Neural-network predictions

[ML-r2SCAN+rVV10] Ag2MnSnS4 in I-42m: vibrational free energy at 298 K = -31 meV atom⁻¹
[ML-DFT-r2SCAN] trigonal ordered SnSe0.5S0.5 in P3m1, trigonal: vibrational free energy at 298 K = -55 meV atom⁻¹
[ML-r2SCAN+rVV10] monoclinic CaC4N2Te4O8F12 in P2_1/c, monoclinic: vibrational free energy at 298 K = 49 meV atom⁻¹
[ML-DFT-r2SCAN] orthorhombic Ca2LaCu2GaO7 in Ima2, orthorhombic: vibrational free energy at 298 K = 25 meV atom⁻¹